formula & symmetry & theory & r2SCAN-calculated gap in the absence of spin-orbit effects [eV] \\
\hline
BaSr3Sn4O12 & Pm-3m & ML-DFT (r2SCAN) & 2.1 \\